Estimated by a model fitted to DFT

* alpha-quartz GeO2 in P3121, Cl_O-P_O pair: surrogate HSE06 charge-neutral pair binding energy 2.92 eV
* cassiterite (SnO2), extra, interstitial Co atom beside Re substituting for Sn: ML-predicted HSE06 binding energy (positive if they attract) (Re_Sn(+2) + Co_i(+1) → Re_Sn–Co_i(+3)) -0.74 eV